Estimates, from a fitted model

# ML-estimated formation enthalpy [eV/at.]; ML-estimated thermal conductivity κ [W/(m K)]; ML-estimated highest Γ-point phonon frequency [cm⁻¹]; ML-estimated rigidity modulus [GPa]
CaTe7Si3 | -0.43, 0.98, 435, 11.9
Cs2LuAgCl6 | -2.18, 0.52, 295, 11.7
BaHf4P6O24 | -3.15, 2.89, 1243, 47.3
Nd8Mn5 | -0.05, 1.60, 180, 14.9
GaH2 | 0.05, 6.9, 2257, 9.5
Nb4.77Se0.24Te3.76 | -0.48, 3.97, 253, 43.0
CuAgSe2 | -0.15, 2.63, 225, 13.7
Cu2S5 [P2_12_12_1] | -0.12, 4.94, 492, 23.4